These calculated values have been blurred a little, so none is exact.

Applied to C replacing As at the interface between AlAs and the GaAs(001) substrate (1.56×10¹⁴ per cm²), approximate DFT-r2SCAN gives the relative energy (substituting for As in atomic layer 3 of GaAs, vs. main interface site) as about 0.60 eV.
The approximate DFT-r2SCAN data give the metastable charge-state transition level (−1/−2) referenced to the VBM for Y-site Ca next to Y-site Ca (Ca_Y–Ca_Y) in C-type yttria as 0.82 eV.
Within approximate DFT-r2SCAN, the charge-state transition level (0/−1) referenced to the VBM for Hf-site Si next to F at an interstitial site (Si_Hf–Fᵢ) in monoclinic hafnia (remark: the host may rearrange around Si_Hf–F_i(0); Si_Hf–F_i can rearrange into a lower defect) comes to 0.77 eV.
Applied to PtTeSe on Mo0.75W0.25Te2 (remark: this method failed a lab check: barrier for holes), approximate r2SCAN+rVV10 with HSE06 band edges gives the band offset VBM(Mo₀.₇₅W₀.₂₅Te₂) − VBM(PtTeSe) as about 0.60 eV.
